Estimated by a model fitted to DFT

formula & space group & case & method & migration barrier [eV] \\
\hline
ZrSiO4 & I41/amd & Ga migration by the interstitial mechanism, zircon-type, charge +1 & ML-r2SCAN meta-GGA & 0.21 \\
tetragonal ZrO2 & P42/nmc, #137 & vacancy-mediated As diffusion on the O sublattice, q = +1 & ML-predicted r2SCAN meta-GGA & 1.98 \\
fluorite-type NiSi2 & Fm-3m, #225 & interstitial F diffusion & ML-predicted r2SCAN meta-GGA & 0.69 \\
tetragonal SnO & P4/nmm, #129 & vacancy-mediated C diffusion on the O sublattice, q = 0 & ML-r2SCAN meta-GGA & 1.93 \\
tetragonal SrTiO3 & I4/mcm, #140 & interstitial Re diffusion, q = +3 & ML-r2SCAN meta-GGA & 2.22 \\
zinc-blende ZnS & F-43m, #216 & vacancy-mediated Ti diffusion on the Zn sublattice, q = -1 & ML-r2SCAN meta-GGA & 1.51 \\
GaP & F-43m & W migration by the interstitial mechanism, zinc-blende, charge +1 & ML-HSE06 hybrid DFT & 1.3 \\
TiO2 & P42/mnm & Mo migration by the interstitial mechanism, rutile, charge +3 & ML-estimated HSE06 hybrid DFT & 1.82 \\
wurtzite BeO & P63mc, #186 & vacancy-mediated Fe diffusion on the Be sublattice, q = -3 & ML-estimated HSE06 hybrid DFT & 1.96 \\
C & Fd-3m & Fe migration by the interstitial mechanism, diamond-cubic, charge 0 & ML-r2SCAN meta-GGA & 1.25 \\
GaN & P63mc & Cl migration by the interstitial mechanism, wurtzite, charge +3 & ML-estimated r2SCAN meta-GGA & 1.39 \\
In2O3 & Ia-3 & Ge migration by the interstitial mechanism, bixbyite, charge +4 & estimated HSE06 hybrid DFT & 1.55 \\
rock-salt TaC & Fm-3m, #225 & vacancy-mediated Si diffusion on the Ta sublattice & surrogate r2SCAN meta-GGA & 4.78 \\
zinc-blende ZnSe & F-43m, #216 & interstitial Au diffusion, q = +1 & ML-estimated HSE06 hybrid DFT & 0.49 \\
bixbyite Y2O3 & Ia-3, #206 & interstitial Co diffusion, q = +3 & ML-predicted HSE06 hybrid DFT & 1.57 \\
3C-SiC & F-43m, #216 & interstitial W diffusion, q = 0 & surrogate HSE06 hybrid DFT & 2.23 \\